Surrogate-model predictions

surrogate r²SCAN+rVV10 run on orthorhombic Ru5Si3(100) grown on cubic SrTl(100) finished: interfacial work of separation = 2.67 J m-2
surrogate r²SCAN+rVV10 run on P-43m Cu3NbS4(100) on Pnma MoO3(100) finished: interfacial work of separation = 0.49 J m-2